amorphous Ge27Si7Sb6S35Se25 by an ML model of a learned potential -> volumetric mass density 3.53 g cm⁻³
Tl(0001) on top of Hf-terminated SrHfO₃(010) by ML-r²SCAN+rVV10 with HSE06 band edges -> electron Schottky barrier 2.24 eV
CuPd(110) on top of LiCl(110) by ML-r²SCAN+rVV10 with HSE06 band edges -> electron Schottky barrier 4.09 eV
monoclinic Ca₂Cr₂InGa₃ (Cm) by ML-r²SCAN -> G 36.2 GPa
rhombohedral bismuth (R-3m), isolated Ga solute atom by ML-r²SCAN+rVV10 -> dissolution energy from the elemental solute 0.59 eV
tetragonal Lu₃Pd₄ (I4/mmm), (102) surface plane by ML-r²SCAN -> vacuum work function 3.56 eV
Sr(001) on top of rutile-structured SiO₂(110) by ML-r²SCAN+rVV10 (remark: this method failed a lab check) -> interfacial work of separation 1.69 J/m2
hexagonal Ca₈Mg₂Ti₁₈Zn₄In₃ (P-6m2) by ML-r²SCAN -> ΔEf -0.05 eV atom⁻¹
two-layer ThTiS₄ by ML-r²SCAN+rVV10 (remark: this method failed a lab check) -> work of adhesion 0.313 J/m2
cubic potassium magnesium fluoride (Pm-3m), hydrogen interstitial defect by ML-r²SCAN with HSE06 band edges (remark: further charges may be stable) -> (0/-1) defect level above the top of the valence band 7.12 eV
CoSi₂(111) contact to single-layer ZrS₂ by ML-r²SCAN+rVV10 -> rigid work of separation 0.63 J/m2
RbPdF5 (Immm) by ML-r²SCAN -> hole effective mass 1.63 m_e
hexagonal K₆MnSe₄ (P6₃mc), (11-20) surface plane, from the bulk band edges by ML-r²SCAN+rVV10 -> ionization energy 2.62 eV
orthorhombic Cu₂MnHfS₄ (Pmn2₁), (010) surface plane by ML-r²SCAN+rVV10 -> ionization energy 5.57 eV
SrCa5Ti2H20 (C2) by ML-r²SCAN -> static dielectric constant ε0 12.6
orthorhombic NaMgNO₄ (Pnma) by ML-r²SCAN+U -> hole effective mass 4.4 m_e
monoclinic Ag₂CdSiSe₂S₂ (C2), substitutional nitrogen on the sulfur site, in the growth limit that most favours this defect by ML-r²SCAN with HSE06 band edges (remark: further charges may be stable) -> formation energy for EF in the middle of the band gap 2.66 eV
HfY/amorphous Al₂O₃, with 7 interfacial O atoms per nm² by ML-r²SCAN (remark: a learned potential made the glass; this method failed a lab check) -> WF_eff 3.16 eV
RbPr(CO3)2 (C2/c) by ML-r²SCAN -> static dielectric constant ε0 7.7
trigonal Sc₂SnO (P3₁21) by ML-r²SCAN -> ħω_p 1.51 eV
R3m MoS2(0001) on R-3m Sb2Te2Se(0001) by ML-r²SCAN+rVV10 with HSE06 band edges -> ΔEv (MoS₂ relative to Sb₂Te₂Se) -0.80 eV
Ga2Se3 (Cc), (010) surface by ML-r²SCAN -> surface formation energy 0.41 J/m2
RbPbAsO4 (Pnma), neutral As vacancy, As-rich by ML-r²SCAN+U -> formation energy 8.04 eV
triclinic Sb₁₈H₁₄ClSi₃ (P-1) by ML-HSE06 -> estimated band-gap energy 1.24 eV